Compound & Functional & Remark & Result \\
\hline
Cu(111)/1L-GeSe junction & ML-r2SCAN+rVV10 with HSE06 band edges & this method failed a lab check & Ec − EF at the interface 0.9 eV \\
junction between PbTiO3 and LaScO3 on Ba0.5Sr0.5ZrO3(001) & an ML model of a dielectric-dependent hybrid+SOC & this method failed a lab check & valence band lineup (PbTiO3 measured from LaScO3) 1.0 eV \\